Surrogate-model predictions for real and hypothetical materials:

Calculations on KNH2 (#82) with ML-hybrid DFT (HSE06) yield an electronic permittivity of 2.41.

With ML-DFT (r2SCAN), we obtain for Sn3Bi3Cu2O12 (#146) an estimated band gap of 0.11 eV.

Calculations on the SrHf0.5Ti0.5O3/KTaO3 heterojunction, pseudomorphic on Ba0.5Ca0.5TiO3(001) with an ML model of a dielectric-dependent hybrid + SOC (remark: this method failed a lab check) yield a hole barrier from the first layer into the second of 0.06 eV.

With ML-r2SCAN with hybrid band edges, we obtain for amorphous Si0.7Hf0.3O2 on InP (remark: a learned potential made the glass; this method failed a lab check) an electron barrier of 3.96 eV.

Calculations on ScLiTeO (#156) with ML-r2SCAN+rVV10 yield a mean electron effective mass of 1.11 electron masses.

With ML-r2SCAN+rVV10, we obtain for ZrCaRbF7 (#63) an estimated band gap of 6.95 eV.

With ML-r2SCAN with HSE06's shift, we obtain for amorphous Pt59Zr41 oxide (remark: a learned potential made the glass; this method failed a lab check) an estimated Tauc gap of 3.84 eV.

With ML-r2SCAN+rVV10, we obtain for AgBiTe2 (#160) a formation energy of -0.15 eV per atom.